Surrogate-model predictions

ScNi2 (100) [Fd-3m] deposited on HfH2 (112) [I4/mmm]
functional: estimated r2SCAN+rVV10
work of separation (WoS): 3.76 J/m²

NbC (100) [Fm-3m] deposited on PrOCl (001) [P4/nmm]
functional: estimated r2SCAN+rVV10
remark: this method failed a lab check: work of separation
work of separation (WoS): 0.4 J/m²

Ta2C (0001) [P-3m1] deposited on ScTe (10-10) [P63/mmc]
functional: estimated r2SCAN+rVV10
work of separation (WoS): 1.56 J/m²

SrAg5 (11-21) [P6/mmm] deposited on PrMg2 (111) [Fd-3m]
functional: estimated r2SCAN+rVV10
work of separation (WoS): 1.79 J/m²

TiGa3 (112) [I4/mmm] deposited on Y2C (0001) [R-3m]
functional: estimated r2SCAN+rVV10
work of separation (WoS): 2.53 J/m²

Cr (110) [Im-3m] deposited on CrO2 (110) [P42/mnm]
functional: estimated r2SCAN+rVV10
work of separation (WoS): 3.03 J/m²

ZrMo2 (110) [Fd-3m] deposited on Cr3C (011) [Pnma]
functional: estimated r2SCAN+rVV10
work of separation (WoS): 6 J/m²

MgCu2 (100) [Fd-3m] deposited on Nb5Se4 (110) [I4/m]
functional: estimated r2SCAN+rVV10
work of separation (WoS): 1.44 J/m²

YCu5 (11-21) [P6/mmm] deposited on Sc2Si2O7 (110) [C2/m]
functional: estimated r2SCAN+rVV10
remark: this method failed a lab check: work of separation
work of separation (WoS): 1.08 J/m²

P63/mmc NiSb(10-10) on P-3m1 BaMg2P2(0001)
functional: estimated r2SCAN+rVV10
remark: this method failed a lab check: work of separation
work of separation (WoS): 0.92 J/m²

SrHfO3 (010) [Pnma] deposited on AlInAs2 (001) [P-4m2] [zincblende (100)]
functional: estimated r2SCAN+rVV10
work of separation (WoS): 1.28 J/m²

AuSn (0001) [P63/mmc] deposited on HfS2 (0001) [P-3m1]
functional: estimated r2SCAN+rVV10
remark: this method failed a lab check: work of separation
work of separation (WoS): 0.54 J/m²

Li2Te (110) [Fm-3m] deposited on Sr3Ti2O7 (001) [I4/mmm]
functional: estimated r2SCAN+rVV10
work of separation (WoS): 0.53 J/m²

AgCl (100) [Fm-3m] deposited on BiOCl (001) [P4/nmm]
functional: estimated r2SCAN+rVV10
work of separation (WoS): 0.52 J/m²

Rh (100) [Fm-3m] deposited on BeTe (100) [F-43m]
functional: estimated r2SCAN+rVV10
remark: this method failed a lab check: work of separation
work of separation (WoS): 2.61 J/m²

Ti5Si4 (001) [P41212] deposited on VNi3 (001) [I4/mmm]
functional: estimated r2SCAN+rVV10
work of separation (WoS): 4.41 J/m²

Ba3SnO (100) [Pm-3m] deposited on LaSn3 (100) [Pm-3m]
functional: estimated r2SCAN+rVV10
work of separation (WoS): 1.42 J/m²

TiC (100) [Fm-3m] deposited on ZrSi2 (010) [Cmcm]
functional: estimated r2SCAN+rVV10
work of separation (WoS): 2.69 J/m²

MoO2 (100) [P21/c] deposited on V2GaC (0001) [P63/mmc]
functional: estimated r2SCAN+rVV10
work of separation (WoS): 3.71 J/m²

Ag (001)/Li-terminated LiAlO2 (101) interface
functional: estimated r2SCAN+rVV10
remark: this method failed a lab check: a work of adhesion's change between two substrates
interfacial cleavage energy: 0.5 J/m²

P4/mbm V3B2(201) on R32 Ni3S2(01-12)
functional: estimated r2SCAN+rVV10
work of separation (WoS): 4.37 J/m²

Co2AlSi2 (0001) [P-3m1] deposited on VNi3 (001) [I4/mmm]
functional: estimated r2SCAN+rVV10
work of separation (WoS): 4.57 J/m²

Pm-3m TbHg(111) on Pmc21 AlGaN2(110) [wurtzite (10-10)]
functional: estimated r2SCAN+rVV10
remark: this method failed a lab check: work of separation
work of separation (WoS): 2.41 J/m²

Sb2Te (0001) [P-3m1] deposited on TaS2 (0001) [P63/mmc]
functional: estimated r2SCAN+rVV10
work of separation (WoS): 0.43 J/m²

Nb3B2 (110) [P4/mbm] deposited on Ba5Sb4 (201) [Cmce]
functional: estimated r2SCAN+rVV10
remark: this method failed a lab check: work of separation
work of separation (WoS): 1.92 J/m²

W2C (010) [Pbcn] deposited on NdHg (111) [Pm-3m]
functional: estimated r2SCAN+rVV10
work of separation (WoS): 3.55 J/m²

Lu (0001) [P63/mmc] deposited on LaPt2 (111) [Fd-3m]
functional: estimated r2SCAN+rVV10
work of separation (WoS): 3.09 J/m²

La2O3 (0001) [P-3m1] deposited on Cu2MgSiSe4 (010) [Pmn21]
functional: estimated r2SCAN+rVV10
work of separation (WoS): 0.74 J/m²

LuRh2 (110) [Fd-3m] deposited on Hf5Te4 (100) [I4/m]
functional: estimated r2SCAN+rVV10
work of separation (WoS): 2.04 J/m²

Ni3Sn4 (001) [C2/m] deposited on BaTiO3 (100) [P4mm]
functional: estimated r2SCAN+rVV10
remark: this method failed a lab check: work of separation
work of separation (WoS): 1.37 J/m²

Pnma SrHfO3(010) on F-43m LiZnP(110)
functional: estimated r2SCAN+rVV10
work of separation (WoS): 1.09 J/m²

ErMg (111) [Pm-3m] deposited on NaI (110) [Fm-3m]
functional: estimated r2SCAN+rVV10
remark: this method failed a lab check: work of separation
work of separation (WoS): 0.66 J/m²